Surrogate-model predictions (not simulated directly):

Q: What does ML-r2SCAN+rVV10 with HSE06 band edges give for I-42d AgGaTe2(101) on I41/a BaWO4(001)?
A: The ΔE_v (AgGaTe₂ relative to BaWO₄) is 3.51 eV.